ML-r²SCAN+rVV10 and r²SCAN gives Ba₂SnSb₄S₁₀ in P4₂/mbc a max. polar LO freq. of 371 1/cm.
ML-r²SCAN and r²SCAN+rVV10 predicts that Ge₂SiS₄ in P2₁/c has a max. polar LO freq. of 576 1/cm.
ML-r2SCAN meta-GGA predicts that SrAu₂O₄ in I4₁/a has a max. polar LO freq. of 650 1/cm.
ML-r2SCAN meta-GGA predicts that BiF3 in Pm-3m has a max. polar LO freq. of 431 1/cm.
ML-r2SCAN meta-GGA gives MgZnBr2 in P1 a max. polar LO freq. of 342 1/cm.
ML-r²SCAN+U and HSE06 gives Li₂CaTi₂CrO₁₀ in C2 a max. polar LO freq. of 997 1/cm.
ML-r²SCAN+rVV10 and r²SCAN predicts that C₁₄H₁₄BrNO₃ in P1̄ has a max. polar LO freq. of 3324 1/cm.
ML-r2SCAN meta-GGA predicts that TlAsB2O6 in Cc has a max. polar LO freq. of 1436 1/cm.